Machine-learning estimates, not calculations

## zinc-blende GaP (space group F-43m), Mn_Ga-Te_P complex
surrogate HSE06 results
remark: shallow levels aren't counted
0/-1 charge-state transition energy above the VBM: 1.76 eV